## Fe₆Ga₂B(110) surface (space group Fm-3m)
ML-r2SCAN results
vacuum work function: 4.27 eV

## beta-BaAlF₅, Ba-site Na
ML-HSE06 results
remark: further charges may be stable
(0/1-) defect level above the top of the valence band: 1.25 eV